Estimated by a model fitted to DFT

* 3C-SiC (F-43m), substitutional Y on the Si sublattice beside O substituting for C: ML-predicted HSE06 binding energy, neutral complex from neutral partners 4.03 eV
* zinc-blende InP (F-43m), Ga on In's site next to Ti on In's site: estimated HSE06 association energy for Ga_In(0) + Ti_In(0) → Ga_In–Ti_In(0) -0.03 eV
* monoclinic HfO2, O_Hf-Y_Hf pair: ML-estimated HSE06 defect-pair binding energy for O_Hf(0) + Y_Hf(-1) → O_Hf–Y_Hf(-1) 0.58 eV
* baddeleyite (zirconia), pair made of an interstitial lithium atom and an interstitial vanadium atom: ML-predicted hybrid DFT (HSE06) binding energy of the complex for Fermi level in the middle of the gap (positive = bound) -0.23 eV
* HfZrO4 (Pc), nearest-neighbor pair of an extra, interstitial nitrogen atom and phosphorus substituting for hafnium, an ordered alloy: surrogate HSE06 binding energy for E_F pinned at the conduction band's bottom -1.68 eV
* β-Ga2O3 (C2/m), interstitial Fe next to N substituting for O: ML-estimated HSE06 binding energy of the +3 complex -0.24 eV
* alpha-Al2O3 (R-3c), N_O substitution beside beryllium on the aluminum site: estimated HSE06 charge-conserving binding energy for Be_Al(+1) + N_O(+3) → Be_Al–N_O(+4) 2.56 eV
* zinc-blende GaAs, nearest-neighbor pair of arsenic replacing a gallium atom and an Al_Ga substitution: ML-estimated HSE06 binding energy (positive if they attract) (Fermi level at the valence band's top) -0.01 eV
* silicon, Al on Si's site next to Ga on Si's site: estimated HSE06 binding energy (positive if they attract) (Al_Si(-1) + Ga_Si(-1) → Al_Si–Ga_Si(-2)) -0.67 eV
* wurtzite GaN (P63mc), As on Ga's site next to F on N's site: ML-estimated HSE06 defect-pair binding energy for As_Ga(+2) + F_N(+2) → As_Ga–F_N(+4) -2.19 eV
* germanium, Ag on the Ge sublattice paired with Cu at an interstitial site at nearest-neighbour distance: ML-HSE06 binding energy (positive if they attract) (between neutral defects) 1.25 eV
* fluorite CaF2, complex of Al on the Ca site and a Ca vacancy: ML-predicted HSE06 fixed-charge binding energy (q = -3) -0.32 eV
* alpha-quartz SiO2 (P3221), complex of Na on the Si sublattice and Be substituting for Si at nearest-neighbour separation: estimated HSE06 association energy for Be_Si(0) + Na_Si(0) → Be_Si–Na_Si(0) 3.4 eV
* β-Si3N4, Sn occupying one Si site and the Ga-on-Si substitution side by side: surrogate HSE06 neutral-state association energy 0.01 eV